Please note that all values here are machine-learned estimates of the indicated method's results, not actual calculations or measurements. Some random noise has been added.

Property: dopant segregation energy (positive if the dopant prefers the semiconductor interior to every interface site); system: one Sb atom in place of a host Si atom at the junction of Zr5Ge3 (Mn5Si3 type) and SiGe(110) (remark: an idealized interface); ML-estimated r2SCAN value: -1.3 eV.
Method: ML-estimated r2SCAN; property: interface segregation energy (lowest-energy interface site minus semiconductor bulk site); structure: Sn at a site normally held by Si at the interface between HfMo2 and Si(001) (remark: an idealized interface); value: -0.3 eV.
Based on ML-estimated r2SCAN, the interfacial segregation energy (energy at the preferred interface site, taking the semiconductor interior as zero) for the Ga-on-Ge substitution at the junction of Hf2Ni (relaxed from COD 1524523) and Ge(001) (remark: an idealized interface) is estimated at about -0.44 eV.
Entry for a single F interstitial at the buried interface of LaSi2-covered Ge(001) (remark: an idealized interface): ML-estimated r2SCAN best-site segregation energy = -2.8 eV.
We consider C on the Si sublattice at the interface of NbAu2 on Si(111) (remark: an idealized interface), for which the ML-estimated r2SCAN interface segregation energy (lowest-energy interface site minus semiconductor bulk site) is about -0.2 eV.
ML-estimated r2SCAN | the Os/Si(110) interface with one Ag atom in an interstitial position (remark: an idealized interface) | segregation energy per atom (most stable interface position minus a position inside the semiconductor) | -1.6 eV
With the ML-estimated r2SCAN functional, the interfacial dopant segregation energy for interstitial Ta in the interfacial region of CaSi/Si(110) (remark: an idealized interface) works out to about -0.5 eV.
Property: interface segregation energy (lowest-energy interface site minus semiconductor bulk site); system: the Au_i defect at the interface between Pd2Ge and Si(111) (remark: an idealized interface); ML-estimated r2SCAN value: -2.0 eV.
Method: ML-estimated r2SCAN; property: segregation energy (negative when the best interface site is more stable than a site inside the semiconductor); structure: CoAl on Si(001) with the Pt_i defect at the interface (remark: an idealized interface); value: -2.58 eV.
Based on ML-estimated r2SCAN, the dopant segregation energy for Zn substituting for Si at the boundary between Si(111) and a film of Zr (remark: an idealized interface) is estimated at -2.07 eV.
Note that the ML-estimated r2SCAN energy of segregation (dopant at the optimal interface site minus dopant in the semiconductor) for the ZrSi2/Si(110) heterointerface hosting one Mg atom in place of a host Si atom (remark: an idealized interface) is about -2.95 eV.
We consider interstitial Co at the interface of Ge(001) with an overlayer of CaSi (remark: an idealized interface), for which the ML-estimated r2SCAN solute segregation energy (energy with the dopant at its preferred interface site less that with it in the semiconductor) is about -1.3 eV.
[ML-estimated r2SCAN] The segregation energy for an interface between Cu and Ge(001) containing Al on the Ge sublattice (remark: an idealized interface) is -1.02 eV.
